Neural-network predictions for possibly hypothetical materials (not simulated directly).

Formula  Symmetry  Functional  Average speed of sound [km s⁻¹]
Cs2F15Fe5Fr3  P1  ML-r2SCAN+U  2.00
CsSe2Bi  Fm-3m  ML-r2SCAN+rVV10  2.00
I5VY  Cmcm  ML-r2SCAN+U+rVV10  1.55
YNi6Sn  P4/mmm  ML-r2SCAN  3.09
Ba2AgAu8  Pmmm  ML-r2SCAN  1.39
CCr6N3  P1  ML-r2SCAN  4.96
GdO6Sr2W  C2/m  ML-r2SCAN+U  3.17
Pt6SnZn  P4/mmm  ML-r2SCAN  2.25
Ba2ZnGa4Si3  P-4m2  ML-r2SCAN  2.85
IrPdZr4  P4/mmm  ML-r2SCAN  2.66
BiSc2Te  R-3m  ML-r2SCAN+rVV10  2.67
Ag3InY4  R-3m  ML-r2SCAN  2.26
Ti2NbNiW3N3  Pmm2  ML-r2SCAN  4.10
Al6Na  Cmcm  ML-r2SCAN  3.76
La5Al2Te  I4/mcm  ML-r2SCAN  2.06
FeGa4La2Zn3  P-4m2  ML-r2SCAN  2.82
K3O4Ta  P2/c  ML-r2SCAN  2.48
O5TiY2  Cmcm  ML-r2SCAN  4.00
La11In2Ni2Ag2Ge4Pt2  Amm2  ML-r2SCAN  1.99
CaNiPd  P6_3/mmc  ML-r2SCAN  2.61
Be3Ga3IrO6  Pm-3m  ML-r2SCAN+rVV10  4.35
GaMgRu  Cmcm  ML-r2SCAN  3.26
Cs4Cu6O5  Cmce  ML-r2SCAN+U  1.39
PtTi4  I4/m  ML-r2SCAN  3.01
Ca2O4SiTi  Pm  ML-r2SCAN  4.56
Th7Ti3  P6_3mc  ML-r2SCAN  1.82
BaK4Nb6O18  R3c  ML-r2SCAN  4.05
CoLa3Sn7  Amm2  ML-r2SCAN  2.50
Co2FeIrO6  P-3m1  ML-r2SCAN+U  3.51
Br5OY6  C2/m  ML-r2SCAN  2.48
ScFeZn2Ge2  P63/mmc  ML-r2SCAN  3.07
Au12CaGe16La8Pt3  R-3m  ML-r2SCAN  2.10